Surrogate-model predictions for materials that may not exist (not first-principles results).

When LiErSe2 (R-3m) is calculated with ML-r2SCAN meta-GGA, the high-frequency dielectric constant ε_∞ (r2SCAN) is 6.0.
When Be5InPWN8 (P-1) is calculated with ML-r2SCAN and r2SCAN+rVV10, the clamped-ion dielectric permittivity ε(∞) is 5.6.
We ran ML-HSE06 hybrid DFT on Pr3RuO7 (Pmc21) and found that its clamped-ion dielectric permittivity ε(∞) is 5.0.
We ran ML-r2SCAN meta-GGA on NaPN2 (I-42d) and found that its clamped-ion dielectric permittivity ε(∞) is 3.8.